Crystal & Symmetry & Method & Root-mean-square Fermi velocity [×10⁵ m/s] \\
\hline
Ag2Cu2Al5 & C2/m & ML-r²SCAN & 9.4 \\
As$_{4}$Ca$_{4}$HfN$_{8}$TaTi$_{6}$ & P4/nmm, No. 129 & ML-r²SCAN & 3.82 \\
Ag$_{2}$Al$_{4}$Ge$_{2}$Os & I4/mmm, No. 139 & ML-r²SCAN & 7.04 \\
HfNb5Mo4 & P4/mmm & ML-r²SCAN & 4.93 \\
InLa$_{3}$Ru & P2$_{1}$/m, No. 11 & ML-r²SCAN & 3.03 \\
Mg36NbCd7Rh28 & P-3m1 & ML-r²SCAN & 5.03 \\
DyCr$_{6}$Ge$_{6}$ (dysprosium chromium germanide) & P6/mmm & ML-r²SCAN & 2.51 \\
Zn14MoIr2Pt5 & C2/m & ML-r²SCAN & 5.30 \\
Au$_{3}$Ba$_{4}$Sn & Pmm2, No. 25 & ML-r²SCAN & 3.71 \\
Ag$_{8}$Au$_{3}$Cu$_{3}$In$_{4}$ & Pmmn, No. 59 & ML-r²SCAN & 10.4 \\
BiCo$_{2}$Rh$_{2}$Zn$_{6}$ & P4/mmm, No. 123 & ML-r²SCAN & 4.82 \\
In$_{3}$Pt$_{2}$ScTi$_{2}$ & Amm2, No. 38 & ML-r²SCAN & 4.08 \\
Ca$_{12}$Cu$_{7}$Ga$_{12}$In$_{4}$Zn$_{21}$ & C2/m, No. 12 & ML-r²SCAN & 5.97 \\
Au$_{2}$CrGe$_{4}$HfMg$_{3}$ & Amm2, No. 38 & ML-r²SCAN & 4.63 \\
Mg$_{2}$Mn$_{5}$Os$_{5}$Rh$_{12}$ & P1, No. 1 & ML-r²SCAN & 2.02 \\
La$_{2}$MnNi$_{9}$ & Cmmm, No. 65 & ML-r²SCAN & 3.01 \\
AgYZn$_{4}$ & Imma, No. 74 & ML-r²SCAN & 5.67 \\
Ti2Pd9Pt & P4/mmm & ML-r²SCAN & 3.14 \\
Cu$_{8}$Hf$_{15}$Rh$_{18}$Zn$_{3}$ & P31m, No. 157 & ML-r²SCAN & 3.44 \\
GaGe$_{2}$InK$_{3}$ & Imm2, No. 44 & ML-r²SCAN & 4.84 \\
Sr3Al2Cr4 & C2/m & ML-r²SCAN & 2.85 \\
Ga$_{4}$La$_{3}$Rh$_{8}$Sr$_{3}$ & P-3m1, No. 164 & ML-r²SCAN & 3.80 \\
AgAu$_{3}$Pt$_{2}$ & P6/mmm, No. 191 & ML-r²SCAN & 8.4 \\
Co7Cu3Si7Pt11 & P4/nmm & ML-r²SCAN & 3.85 \\
TiV$_{6}$W$_{5}$ & Immm, No. 71 & ML-r²SCAN & 4.29 \\
DyPPt & P-6m2, No. 187 & ML-r²SCAN & 6.23 \\
Ca$_{6}$MgRu$_{6}$ & P6/mmm, No. 191 & ML-r²SCAN & 4.50 \\
Cu$_{4}$ScSn & F-43m, No. 216 & ML-r²SCAN & 4.06 \\
As$_{2}$HfSb$_{2}$Zr$_{3}$ & P3m1, No. 156 & ML-r²SCAN & 4.41 \\
Ba2Ra2Nb11Ga4 & P31m & ML-r²SCAN & 2.68 \\
Au$_{8}$CuIn$_{2}$ & C2/m, No. 12 & ML-r²SCAN & 10.7 \\
BaGeIn$_{5}$Pt & Imm2, No. 44 & ML-r²SCAN & 7.35 \\